Surrogate-model predictions

[estimated HSE06] polar orthorhombic HfO2, Ta occupying one Hf site next to one Sc atom in place of a host Hf atom: fixed-charge binding energy for Sc_Hf(-1) + Ta_Hf(0) → Sc_Hf–Ta_Hf(-1) = 0.08 eV